Surrogate-model predictions

1. baddeleyite (O2Zr), Sn_Zr–Sn_Zr: ML-predicted DFT-HSE06 E_b for Sn_Zr[2-] + Sn_Zr[2-] ⇌ (Sn_Zr-Sn_Zr)[4-] (isolated defects minus complex) -0.48 eV
2. θ-Al2O3 [C2/m], K_i–C_O: ML-estimated DFT-HSE06 E_b for E_F at the VBM (isolated defects minus complex) -1.62 eV
3. CdTe, F_i–B_Cd: ML-DFT-HSE06 E_b for B_Cd[+] + F_i[-] ⇌ (B_Cd-F_i)[0] (isolated defects minus complex) 0.51 eV
4. 4H-SiC [P63mc], B on C's site next to interstitial F: ML-estimated DFT-HSE06 E_b for B_C[+] + F_i[+] ⇌ (B_C-F_i)[2+] (isolated defects minus complex) 2.4 eV